Estimates for ideal, clean interfaces

| Crystal | Theory | Remark | Work of separation [J/m²] |
|---|---|---|---|
| In(001) [I4/mmm] grown on PdSb2(100) [Pa-3] | surrogate r2SCAN+rVV10 | - | 1.18 |
| PrH2(111) [Fm-3m] grown on SrMg2As2(0001) [P-3m1] | surrogate r2SCAN+rVV10 | this method failed a lab check: work of separation | 0.83 |
| PtGe2(110) [Pnnm] grown on YSi2(001) [I41/amd] | surrogate r2SCAN+rVV10 | - | 1.83 |
| GaN(11-20) [P63mc] grown on K2Te(110) [Fm-3m] | surrogate r2SCAN+rVV10 | - | 0.52 |
| PdTe2(0001) [P-3m1] grown on Na(100) [Im-3m] | surrogate r2SCAN+rVV10 | - | 1.19 |
| CuInO2(01-12) [R-3m] grown on FeP2(101) [Pnnm] | surrogate r2SCAN+rVV10 | - | 1.42 |
| P42/mnm TaO2(101) on Im-3m W(110) | surrogate r2SCAN+rVV10 | - | 3.67 |
| Pm-3m YbHg(110) on P-31c Ti6O(0001) | surrogate r2SCAN+rVV10 | - | 2.86 |
| Ta2Ni(110) [I4/mcm] grown on MoP(10-11) [P-6m2] | surrogate r2SCAN+rVV10 | - | 5.03 |
| Cs(100) [Im-3m] grown on CoGa(110) [Pm-3m] | surrogate r2SCAN+rVV10 | - | 0.78 |
| Ag(001)/zircon-type YPO4(100) stack | surrogate r2SCAN+rVV10 | this method failed a lab check: a work of adhesion's change between two substrates | 0.68 |
| YGe3(001) [Cmcm] grown on Ta3AlC2(0001) [P63/mmc] | surrogate r2SCAN+rVV10 | - | 3.48 |